Estimated by a model fitted to DFT

ML-estimated r2SCAN+rVV10 predicts that CuZn(110) on HfGeO4(001) (scheelite structure) (remark: this method failed a lab check: a work of adhesion's change between two substrates) has a work of separation of 0.6 J/m².

ML-estimated r2SCAN+rVV10 predicts that cubic germanium telluride (100) on a SrAgP(10-10) substrate has a work of separation of 0.7 J/m².

ML-estimated r2SCAN+rVV10 gives scandium monogermanide (010) on a gallium arsenide (110) substrate (remark: this method failed a lab check: work of separation) a work of separation of 1.4 J/m².

ML-estimated r2SCAN+rVV10 predicts that Co2MnAl(111) on a Ba2ZnN2(110) substrate (remark: this method failed a lab check: work of separation) has a work of separation of 2.5 J/m².

ML-estimated r2SCAN+rVV10 gives iron(110) on a zinc silicon arsenide (101) substrate (remark: this method failed a lab check: work of separation) a work of separation of 2 J/m².

ML-estimated r2SCAN+rVV10 gives gallium(100) on a nickel antimonide (10-10) substrate a work of separation of 1.3 J/m².

ML-estimated r2SCAN+rVV10 gives barium tungstate (001) on a Gd3BiO3(100) substrate a work of separation of 1 J/m².

ML-estimated r2SCAN+rVV10 gives niobium diselenide (0001) on a nickel(II) sulfide (02-21) substrate a work of separation of 0.5 J/m².